Estimates, from a fitted model

# ML-estimated static dielectric constant; ML-estimated band gap energy [eV]
Ba2Sr3Nb4O15 56, 3.8
KRb2As 12.8, 0.74
Nd2NiCoO6 20.5, 0.54
PrKNiO3 13.6, 2.4
Ba0.92Sr0.08SnO3 20.4, 3.4
Sn0.8Ir0.2F4 5.3, 3.0
Bi(FeO2)3 [C2] 18.1, 2.0
Bi2Si0.36Ge0.64O5 36.7, 3.5
Na3VO4 6.9, 3.7
Mg4Sb2O9 9.1, 4.5
MgSeO4 7.0, 5.3
Ba2NiGe2S7 [P-42_1m] 9.6, 2.3
CsNdN2O7 6.7, 4.4
DyAsO3 13.8, 3.8
Cd5Cl2O4 [Ibam] 11.7, 2.8
NiWTeO6 14.6, 3.3
MnSnS3 16.1, 1.5
Ce3MoO6Cl3 15.7, 2.5
Ag0.1Cu0.9I 6.7, 2.9
Yb2Se4SO14 9.5, 3.6
GdTaSe4 21.1, 0.9
Ca2CoSbO6 14.9, 1.9
La1.3Y0.7O3 17.9, 5.2
Ca3Ta2ZnO9 29.4, 4.5
MgV4O6Cl10 [P-1] 5.6, 2.1
NF5 2.96, 7.1
Ba5V5Bi17O43 35.4, 2.5
Ga0.94B0.06N 10.2, 3.4
Ca3Cr2WO9 20.9, 2.0
Ca4Al3BiO10 14.4, 4.2
BaNd2Ta4O14 42.7, 3.9
Ca2InSbO6 15.0, 4.0